Estimates only: a machine-learned model predicted what each named method would give, and no value below is a calculation or measurement. Some random noise has been added.

For a N interstitial defect neighboring substitutional Cd on the Al site in rhombohedral LaAlO$_{3}$ (R$\bar{3}$c, rhombohedral), the binding energy (positive if they attract) (between neutral defects) expected from ML-predicted DFT-HSE06 is 0.64 eV.
The short answer is that the ML-predicted DFT-HSE06 binding energy of the complex (positive = bound) for neutral pair from neutral constituents for a complex of germanium substituting for gallium and a vacant arsenic site in CuAu-I ordered InGaAs₂ (P4̄m2, ordered alloy) is about 0.9 eV.
If ML-predicted DFT-HSE06 is used for the selenium-platinum pair (Se_O–Pt_Zr) in monoclinic O2Zr, the resulting pair binding energy for neutral defects (isolated defects minus complex) is about 1.7 eV.
ML-predicted DFT-HSE06 pair binding energy (neutral charge states, negative if unbound) for an extra Fe atom on the monolayer and the Re_Mo substitutional defect on neighbouring sites in single-layer MoSe₂: about 1.2 eV.
The binding energy Eb (isolated defects minus complex) for neutral defects for vanadium replacing Ga adjacent to W replacing Zn in monoclinic InGaZnO4 (P2/m, ordered alloy), according to ML-predicted DFT-HSE06, is about 0.4 eV.
According to ML-predicted DFT-HSE06, the binding energy Eb (neutral defects, positive means attraction) for a W–P defect pair (W_i–P_N) in aluminum nitride equals 1.84 eV.
Q: What is the ML-predicted DFT-HSE06 binding energy (positive if they attract) (between neutral defects) for a Hf_In-Sn_In pair in zincblende indium(III) phosphide (F-43m, cubic)? A: 0.26 eV.
